Formula; Space group; Theory; Incompressibility [GPa]
Ti4TaNbO13; P2/m; ML-r2SCAN; 204
Na3SeF; R3; ML-r2SCAN; 30
C10H14NO5P; P21; ML-r2SCAN+D4; 14
NbAg3Sn4IrRu; C2/m; ML-r2SCAN; 113
NiGe15Sb7AsRh3; I4/mcm; ML-r2SCAN; 83
Pt7CdGe2; I4/mmm; ML-r2SCAN; 202
Mg2Fe3Ga; P42/nmc; ML-r2SCAN; 88
Rb2Pd5Pt2Rh2Au3; Cm; ML-PBEsol; 91
Ti7AlGa7CuPt48; P-4m2; ML-r2SCAN; 245
Ra8Mn8O21; Pm; ML-r2SCAN; 100
Sc2B3C; Fmmm; ML-r2SCAN; 202
CuPdIrS4; Imma; ML-r2SCAN; 115